Estimated by a model fitted to DFT

* C [Fd-3m], interstitial B atom in the +3 charge state, diamond-cubic: ML-estimated r2SCAN migration barrier 1.2 eV
* ZrO2 [P21/c], substitutional As on the O sublattice diffusing with a O vacancy carrying total charge +1, monoclinic: ML-predicted r2SCAN migration enthalpy 2.54 eV